Estimated by a model fitted to DFT

Within ML-predicted r2SCAN, Sn migration by the interstitial mechanism in In2O3 (Ia-3) (bixbyite, charge +2) is found to have a migration barrier of 1.5 eV.
Within surrogate HSE06, a Ca–Al defect pair (Ca_{Hf}–Al_{Hf}) in ZrHfO₄ (No. 7) (an ordered alloy) is found to have a complex binding energy (> 0 is attractive) for neutral defects of 1.23 eV.
Within ML-HSE06, a Ti–Fe defect pair (Ti_{Al}–Fe_{Al}) in AlN is found to have a complex binding energy (> 0 is attractive) for Fe_{Al}⁻¹ + Ti_{Al}⁻¹ → (Fe_{Al}-Ti_{Al})⁻² of -0.17 eV.
Within ML-HSE06, a Ni–Hf defect pair (Niᵢ–Hfᵢ) in monoclinic HfO₂ is found to have a complex binding energy (> 0 is attractive) for Hfᵢ⁺³ + Niᵢ⁰ → (Hfᵢ-Niᵢ)⁺³ of 0.44 eV.
Within ML-HSE06, a Co–Te defect pair (Coᵢ–Te_{Ge}) in Ge is found to have a complex binding energy (> 0 is attractive) for neutral defects of -0.12 eV.
Within ML-predicted r2SCAN, interstitial Ba (Baᵢ) diffusion in Si (+2 charge state) is found to have a migration barrier of 1.4 eV.
A Ta–Al defect pair (Ta_{Hf}–Al_{Si}) in zircon-type HfSiO₄ was studied in ML-predicted HSE06 (remark: shallow levels aren't counted), where its E(+1/0) - E_VBM equals 0.31 eV.
Within ML-predicted HSE06, Fe on Mg's site next to interstitial Mn in MgO (Fm-3m) is found to have a complex binding energy (> 0 is attractive) for Fe_{Mg}⁰ + Mnᵢ⁰ → (Fe_{Mg}-Mnᵢ)⁰ of 0.85 eV.
A Hf–B defect pair (Hf_{Ti}–B_{Ti}) in anatase TiO₂ was studied in ML-estimated HSE06, where its complex binding energy (> 0 is attractive) for B_{Ti}⁺¹ + Hf_{Ti}⁰ → (B_{Ti}-Hf_{Ti})⁺¹ equals 0.26 eV.
Within surrogate r2SCAN, interstitial S (Sᵢ) diffusion in tetragonal ZrO₂ (+2 charge state) is found to have a migration barrier of 1.51 eV.
Within ML-estimated HSE06, a vacancy–Mo defect pair (V_{Si}–Mo_{C}) in 4H-SiC (No. 186) (remark: shallow levels aren't counted) is found to have an E(-1/-2) - E_VBM of 2.32 eV.
Within surrogate HSE06, a P–P defect pair (P_{B}–P_{B}) in h-BN (No. 194) (remark: shallow levels aren't counted) is found to have an E(+2/+1) - E_VBM of 2.96 eV.
Interstitial Al (Alᵢ) diffusion in InP (+1 charge state) was studied in surrogate r2SCAN, where its migration barrier equals 1.13 eV.
Within estimated r2SCAN, the Si–vacancy pair moving on the C sublattice in rock-salt TaC is found to have a migration barrier of 4.07 eV.
A Cr–K defect pair (Crᵢ–K_{Ca}) in fluorite CaF₂ was studied in estimated HSE06, where its complex binding energy (> 0 is attractive) for Fermi energy at the conduction band edge equals -0.27 eV.
A W–La defect pair (W_{Sr}–La_{Sr}) in antiferrodistortive TiSrO₃ was studied in ML-predicted HSE06, where its complex binding energy (> 0 is attractive) for La_{Sr}⁺¹ + W_{Sr}⁻¹ → (La_{Sr}-W_{Sr})⁰ equals 0.05 eV.
The Co–vacancy pair moving on the Pt sublattice in Pt was studied in ML-estimated r2SCAN, where its migration barrier equals 1.18 eV.
Within ML-predicted HSE06, a Mg–C defect pair (Mg_{Si}–C_{Si}) in zinc-blende SiGe (an ordered alloy) is found to have a complex binding energy (> 0 is attractive) for C_{Si}⁰ + Mg_{Si}⁻¹ → (C_{Si}-Mg_{Si})⁻¹ of 0.33 eV.
A Cu–Co defect pair (Cuᵢ–Coᵢ) in ZnSe was studied in ML-predicted HSE06 (remark: shallow levels aren't counted), where its E(+2/0) - E_VBM equals 1.84 eV.
A Cl–Al defect pair (Clᵢ–Al_{Ge}) in rutile GeO₂ (No. 136) was studied in ML-HSE06, where its complex binding energy (> 0 is attractive) for Al_{Ge}⁻¹ + Clᵢ⁻¹ → (Al_{Ge}-Clᵢ)⁻² equals 0.12 eV.
Within estimated HSE06, K substituting for Zn complexed with an O monovacancy in ZnO (remark: shallow levels aren't counted) is found to have an E(+1/-1) - E_VBM of 2.28 eV.
A vanadium interstitial adjacent to Be on the Al site in rhombohedral perovskite AlLaO₃ was studied in ML-predicted HSE06 (remark: shallow levels aren't counted), where its donor ionization energy (+1/0) equals 1.67 eV.
Within surrogate r2SCAN, interstitial Pd (Pdᵢ) diffusion in ZnTe (+1 charge state) is found to have a migration barrier of 0.26 eV.
Within ML-HSE06, a Cu–Fe defect pair (Cuᵢ–Fe_{Ga}) in β-Ga₂O₃ is found to have a complex binding energy (> 0 is attractive) for neutral defects of 1.22 eV.